Machine-learning estimates, not calculations

Compound; Space group; Case; Functional; Remark; Result
wurtzite AlN; P63mc; As on N's site next to La on Al's site; ML-HSE06 hybrid DFT; shallow levels aren't counted; transition level above valence band (+1/0) 1.68 eV
α-Al2O3; R-3c; P on Al's site next to Ti on Al's site; ML-HSE06 hybrid DFT; shallow levels aren't counted; transition level above valence band (+1/0) 4.69 eV
monoclinic hafnium oxide; P2₁/c; pair made of Sr on the Hf site and a Co interstitial (Sr_Hf–Coᵢ); ML-HSE06 hybrid DFT; shallow levels aren't counted; transition level above valence band (-2/-3) 5.45 eV
quartz (silica); P3₂21; pair made of Lu on the Si site and a vacancy on the Si sublattice (Lu_Si–V_Si); ML-HSE06 hybrid DFT; shallow levels aren't counted; transition level above valence band (-2/-3) 6.21 eV